ML-r²SCAN gives the (111) surface of PbY2Te4 (P2/m) a γ_surf of 0.32 J/m².
ML-r²SCAN gives a (0001) slab of K2 Sr1 Te2 (R-3m) a γ_surf of 0.20 J/m².
ML-r²SCAN gives a (101) slab of Cs4 P1 Sb3 (P2_1) a γ_surf of 0.15 J/m².
ML-r²SCAN predicts that a (001) slab of Ag4 Au2 Cu18 Rh12 Y3 (Cm) has a γ_surf of 1.24 J/m².